Estimated by a model fitted to DFT

ML-HSE06 gives Al substituting for Mo next to P on the S site in bulk 2H-MoS2 (remark: shallow levels aren't counted) a (-1/-2) level measured from the valence band maximum of 0.54 eV.
ML-HSE06 gives the Be_Ga-Ga_N pair in wurtzite GaN a binding energy evaluated at mid-gap of 2.22 eV.
estimated HSE06 predicts that Re on the In site next to Zn substituting for In in zinc-blende InP has a neutral complex dissociation energy of 1.35 eV.
estimated HSE06 predicts that vacancy-mediated Bi_C (V_C partner) in the 0 charge state in 4H-SiC has a long-range migration barrier of 5.34 eV.
estimated HSE06 gives the Ba_Hf-Ni_i pair in monoclinic HfO2 a binding energy for Ba_Hf(0) + Ni_i(+2) → Ba_Hf–Ni_i(+2) of 0.75 eV.
surrogate HSE06 hybrid DFT gives the complex formed by Al-site Y and interstitial vanadium in wurtzite aluminum nitride (space group P6$_3$mc) (remark: shallow levels aren't counted) a triple donor level (3+/2+) above E$_v$ of 1.51 eV.
estimated r2SCAN gives Te hopping via vacancies in Al2O3 (space group C2/m) (θ-phase, on O's site, paired with a vacancy of O, charge +1) an activation energy for migration of 3.55 eV.
ML-estimated r2SCAN predicts that Te atom at an interstitial site with charge -2 in Y2O3 (bixbyite) has a diffusion barrier of 1.58 eV.
ML-HSE06 predicts that a complex of La occupying one Sr site and Ga substituting for Ti at nearest-neighbour separation in tetragonal SrTiO3 (remark: shallow levels aren't counted) has a +2/0 level, VBM-referenced of 0.37 eV.
ML-estimated r2SCAN gives Ru interstitial with charge 0 in ZnTe (zinc-blende) a migration barrier of 0.85 eV.
ML-estimated HSE06 predicts that the F_Ge-Sb_Ge pair in zinc-blende SiGe (an ordered alloy) has a fixed-charge binding energy (q = +2) of 0.44 eV.
estimated HSE06 gives a Ba atom occupying a Si site paired with C in place of one Si atom in silicon an equilibrium binding energy at the conduction band's bottom of 1.34 eV.